# Approximate values from a learned model for materials that may not exist

Bi9Te6Se4O2F3 [P21/m] / ML-r²SCAN shifted to the HSE06 gap + spin-orbit coupling / birefringence at 589 nm 0.83
orthorhombic Na2BS2(SH) [Pnma] / ML-r²SCAN shifted to the HSE06 gap / birefringence at 589 nm 0.28
orthorhombic RhCoF5 [Pmmn] / ML-r²SCAN+U shifted to the HSE06 gap / birefringence at 589 nm 0.102
TlLa(CO3)2 [R-3] / ML-r²SCAN shifted to the HSE06 gap / birefringence at 589 nm 0.160
orthorhombic Mg2V4CuP2O18 [Cmce] / ML-r²SCAN+rVV10 shifted to the HSE06 gap / birefringence at 589 nm 0.096
AcTiO3 [Cc] / ML-r²SCAN+U shifted to the HSE06 gap / birefringence at 589 nm 0.58
triclinic C10H18O4 [P-1] / ML-r²SCAN+rVV10 shifted to the HSE06 gap / birefringence at 589 nm 0.074
orthorhombic HgCd2S3 [Cmc21] / ML-r²SCAN+rVV10 shifted to the HSE06 gap / birefringence at 589 nm 0.027
trigonal Sr4Bi2O9 [P-3c1] / ML-r²SCAN shifted to the HSE06 gap / birefringence at 589 nm 0.048
monoclinic P14H18Cl4 [P21/c] / ML-r²SCAN+rVV10 shifted to the HSE06 gap / birefringence at 589 nm 0.130
monoclinic lanthanum tungsten nitride [C2/m] / ML-r²SCAN shifted to the HSE06 gap / birefringence at 589 nm 0.30
monoclinic NaAuS4O14 [P21/c] / ML-r²SCAN shifted to the HSE06 gap / birefringence at 589 nm 0.240